A fitted model's guesses for materials that may not exist:

ML-DFT (r2SCAN) run on Ge3HfO8 (I-42m), neutral vacancy on the oxygen sublattice (V_{O}), oxygen-rich environment finished: defect formation enthalpy ΔHf = 3.78 eV
ML-hybrid DFT (HSE06) run on AlMgRbS3 (Cmcm) finished: clamped-ion dielectric permittivity ε(∞) = 3.84